Estimates, from a fitted model

ML-estimated thermal conductivity [W/mK]
Cu3NbS3.6Te0.4 is 2.8
KAg5Te3 is 0.21
Yb0.02Mg0.75SiNi0.25N2O0.03 is 12
InBV2H5NO9 is 1.7
Imm2 SiAg2Se3 is 0.23
Sr0.94Mn0.06FPbBiS3 is 0.77
Pnnm CrAs0.89P1.11 is 8
Cu3NbS3.3Se0.7 is 2.9
Pt0.08Zn0.92CO3 is 3.1
C2/m AsIrS4 is 10
Ag3NiF5 is 1.1
AgGeBiSeO3 is 0.69
MgGeAs2 (magnesium germanium diarsenide) is 8
Sr2ZnIn2O6 is 3.1
F-43m IrZrP is 7.5
Tl2Rb3TeCl9 is 0.32
Zr3CrFe3Si3Rh7 is 3.8
CaMgSn2O6 is 5.4
RbV2HSO9 is 1.6
Sc0.97Yb0.03BO3 is 19
Sn4ZnAs4 is 5.0
BeS2Cl2O6 is 2.6
Ca13Zr2Ga2S20 is 1.3
OsBr2O is 3.1
Ti0.2Zr0.92Sb0.9Ir0.98 is 6.1
P-421m NaYTe2 is 1.8
Si2Ni3Te6 is 5.7
ZrS0.14Se1.86 is 4.3
I4_1/amd Yb0.9Gd0.1PO4 is 5.0
Ga2MgTe4 is 2.1
Fe5Lu3O12 is 5.8
Cu3NbS3.84Se0.16 is 3.6